# ML estimates for possibly hypothetical materials

formula, symmetry, method, refractive index n_c at 589 nm
FeAlSnO5, Cmc21, ML-r²SCAN+U shifted to the HSE06 gap, 1.92
Na₂S₈TbY, "R-3, rhombohedral", ML-r²SCAN+rVV10 shifted to the HSE06 gap, 2.27
LaO₃Y, "Pnma, orthorhombic", ML-r²SCAN shifted to the HSE06 gap, 2.01
O₄TaY, "I4₁/a, tetragonal", ML-r²SCAN shifted to the HSE06 gap, 2.01
BaCeP₂, "R-3m, rhombohedral", ML-r²SCAN+rVV10 shifted to the HSE06 gap, 3.47
Li2Al2GaAgCl12, Pmm2, ML-r²SCAN+rVV10 shifted to the HSE06 gap, 1.72
O₈Pb₃Si₂Sr, "P-3m1, trigonal", ML-r²SCAN shifted to the HSE06 gap, 2.05
F₅GeY, "C2/c, monoclinic", ML-r²SCAN shifted to the HSE06 gap, 1.56
AlCeMnSe₄, "Imma, orthorhombic", ML-r²SCAN shifted to the HSE06 gap, 2.83
LaSc8Al3Bi4O24, R3, ML-r²SCAN shifted to the HSE06 gap, 2.19
BaFe₂Nb₂P₆Se₂₄, "R3, rhombohedral", ML-r²SCAN+U shifted to the HSE06 gap, 3.06
BaLaNO, "P4/mmm, tetragonal", ML-r²SCAN shifted to the HSE06 gap, 2.61